Approximate values from a learned model (not calculations):

With ML-r²SCAN, we obtain for copper(II) metaphosphate in #53 a highest Γ-point LO phonon wavenumber of 1341 cm⁻¹.
With ML-r2SCAN+U, we obtain for Rb12Sc3InO14 in P-1 a highest Γ-point LO phonon wavenumber of 743 cm⁻¹.
Calculations on Cs3In2Br9 in P63/mmc with ML-r2SCAN+rVV10 yield a highest Γ-point LO phonon wavenumber of 224 cm⁻¹.
Calculations on Mg₂FeF₆ in #136 with ML-r2SCAN+U yield a highest Γ-point LO phonon wavenumber of 599 cm⁻¹.
With ML-r²SCAN, we obtain for CaZrTiO5 in Fdd2 a highest Γ-point LO phonon wavenumber of 832 cm⁻¹.
With ML-r2SCAN+rVV10, we obtain for Tl₃AsTe₃ in #160 a highest Γ-point LO phonon wavenumber of 207 cm⁻¹.
Calculations on C10H12O14As2 in P-1 with ML-r2SCAN+rVV10 yield a highest Γ-point LO phonon wavenumber of 3411 cm⁻¹.
Calculations on KCdAs in P4/nmm with ML-r2SCAN+rVV10 yield a highest Γ-point LO phonon wavenumber of 188 cm⁻¹.
Calculations on Na₃La₂ZrTl₃O₁₁ in #2 with ML-r²SCAN yield a highest Γ-point LO phonon wavenumber of 640 cm⁻¹.
With ML-r²SCAN, we obtain for SrFeOSe in #62 a highest Γ-point LO phonon wavenumber of 624 cm⁻¹.
Calculations on AmSiB₃O₈ in #14 with ML-r²SCAN yield a highest Γ-point LO phonon wavenumber of 1333 cm⁻¹.
Calculations on CuBiN₂S₆ in #14 with ML-r2SCAN+rVV10 yield a highest Γ-point LO phonon wavenumber of 1226 cm⁻¹.
With ML-r2SCAN+rVV10, we obtain for Zn₆P₃N in #148 a highest Γ-point LO phonon wavenumber of 528 cm⁻¹.
Calculations on GdCu₂(SO₄)₄ in #12 with ML-r²SCAN yield a highest Γ-point LO phonon wavenumber of 1329 cm⁻¹.
Calculations on rock-salt lithium iodide with ML-r²SCAN yield a highest Γ-point LO phonon wavenumber of 284 cm⁻¹.
Calculations on caesium zinc phosphate in #14 with ML-r²SCAN yield a highest Γ-point LO phonon wavenumber of 1160 cm⁻¹.
Calculations on Y₂CrPuO₈ in #65 with ML-r²SCAN yield a highest Γ-point LO phonon wavenumber of 775 cm⁻¹.
Calculations on NiGa₂Te₃S in #1 with ML-r2SCAN+rVV10 yield a highest Γ-point LO phonon wavenumber of 347 cm⁻¹.
With ML-r2SCAN+U, we obtain for V₂(MnO₄)₃ in #2 a highest Γ-point LO phonon wavenumber of 1002 cm⁻¹.
With ML-r2SCAN+U+rVV10, we obtain for KGaCl8 in P-1 a highest Γ-point LO phonon wavenumber of 445 cm⁻¹.
Calculations on CsAg₃Se₂ in #164 with ML-r2SCAN+rVV10 yield a highest Γ-point LO phonon wavenumber of 235 cm⁻¹.
Calculations on Zr2ON2 in C2/c with ML-r²SCAN yield a highest Γ-point LO phonon wavenumber of 806 cm⁻¹.
With ML-r²SCAN, we obtain for Tl3B6H12S4Br in P63mc a highest Γ-point LO phonon wavenumber of 2652 cm⁻¹.
Calculations on CrSb2NF15 in P-1 with ML-r2SCAN+U+rVV10 yield a highest Γ-point LO phonon wavenumber of 1570 cm⁻¹.